These calculated values have been blurred a little, so none is exact

Crystal  Symmetry  Case  Theory  Remark  Result
monoclinic HfO2  P21/c  Mg on Hf's site next to Sr on Hf's site  approximate DFT-HSE06  the host may rearrange around Mg_Hf–Sr_Hf(+1); a lower state of Mg_Hf–Sr_Hf(+1) may be missing; the host may rearrange around Mg_Hf(+2); the host may rearrange around Sr_Hf(+2)  binding energy (positive if they attract) (Fermi level at the host's own trapped hole's level) 0.5 eV
4H-SiC  -  Oᵢ–V_Si complex  approximate DFT-HSE06  v_Si–O_i(-2) can rearrange into a lower defect; v_Si–O_i can rearrange into a lower defect  transition level above valence band (-1/-2) 3.19 eV
Si  -  Se_Si–Ge_Si complex  approximate DFT-HSE06  -  transition level above valence band (+2/+1) 0.25 eV
InGaZnO₄  #10  Zn_Ga–Ga_Zn complex, an ordered alloy  approximate DFT-HSE06  -  binding energy (positive if they attract) (Fermi level at the valence band's top) 0.48 eV
HfZrO₄  #7  Hᵢ–La_Hf complex, an ordered alloy  approximate DFT-HSE06  -  transition level above valence band (0/-2) 3.62 eV
bulk 2H-WSe₂  -  Al hopping between interstitial positions, charge state +1  approximate DFT-r2SCAN  -  migration barrier (within the (0 0 1) plane) 1.16 eV
cubic Sc₂O₃  -  Mg_Sc–Mg_Sc complex  approximate DFT-HSE06  -  binding energy (positive if they attract) (Mg_Sc(0) + Mg_Sc(0) → Mg_Sc–Mg_Sc(0)) 0.95 eV
beta-Ga₂O₃  -  Zn_Ga–In_Ga complex  approximate DFT-HSE06  -  binding energy (positive if they attract) (between neutral defects) -0.16 eV
AlN  -  Mg_Al–Hf_Al complex  approximate DFT-HSE06  -  binding energy (positive if they attract) (between neutral defects) 5.27 eV
monoclinic ZrO₂  #14  Mg_Zr defect  approximate DFT-HSE06  the host may rearrange around Mg_Zr(+2); the host may rearrange around Mg_Zr(+1)  transition level above valence band (+2/+1) -0.02 eV
alpha-Al₂O₃  #167  C_O–C_Al complex  approximate DFT-HSE06  the host may rearrange around C_Al–C_O(+4); a level of C_Al–C_O may be missing  binding energy (positive if they attract) (C_Al(+1) + C_O(+3) → C_Al–C_O(+4)) 3.13 eV
alpha-quartz SiO₂  -  N_O–Hf_Si complex  approximate DFT-HSE06  -  binding energy (positive if they attract) (Hf_Si(0) + N_O(-1) → Hf_Si–N_O(-1)) -0.19 eV